Output of a DFT surrogate for real and hypothetical materials (not calculations).

[ML-r²SCAN+rVV10] a-Mo19Si81 (ρ = 2.535 g/cm³) (remark: a learned potential made the glass): formation energy = 0.17 eV atom⁻¹